Estimated by a model fitted to DFT

Cmcm TaB(001) with a Pm-3m NdZn(110) overlayer; ML-estimated r2SCAN+rVV10; ideal work of separation 3.2 J m⁻²
C2/m Lu2Si2O7(010) with a P63/mmc Ti(10-10) overlayer; ML-estimated r2SCAN+rVV10 (remark: this method failed a lab check: work of separation); ideal work of separation 2.2 J m⁻²
P63mc AlN(11-20) with a P-43m Cu3VS4(110) overlayer; ML-estimated r2SCAN+rVV10; ideal work of separation 1.1 J m⁻²
Rh(001) in contact with TiO2(100) (rutile structure); ML-estimated r2SCAN+rVV10 (remark: this method failed a lab check: a work of adhesion's change between two substrates); ideal work of separation 1.3 J m⁻²
P-6m2 GaSe(0001) on Fm-3m SnTe(100); ML-estimated r2SCAN+rVV10; ideal work of separation 0.3 J m⁻²
Au(111) in contact with C-terminated Ti3AlC(111) (antiperovskite structure); ML-estimated r2SCAN+rVV10 (remark: this method has passed no lab check, and failed one on pairs that react); ideal work of separation 2.6 J m⁻²
Pnma PdSi(101) with a P63/m Ti3Se4(11-20) overlayer; ML-estimated r2SCAN+rVV10; ideal work of separation 0.9 J m⁻²
Fm-3m LaMg3(111) with a P63/mmc Ho(0001) overlayer; ML-estimated r2SCAN+rVV10; ideal work of separation 2.2 J m⁻²